Compound, Functional, Remark, Formation energy E_f [eV per atom]
amorphous Sn45In27Al28 oxide, ML-r2SCAN+rVV10, a learned potential made the glass, -2.13
non-crystalline Ga₂O₃-doped Al₂O₃ (15 mol% Ga₂O₃), ML-r2SCAN+rVV10, a learned potential made the glass, -3.03
amorphous Ti68N15Cu13Zr4, ML-r2SCAN, a learned potential made the glass, -0.49
non-crystalline Si₀.₅₃Al₀.₃B₀.₁₇O₁.₃₃N₀.₂₉, ML-r2SCAN+rVV10, a learned potential made the glass, -2.56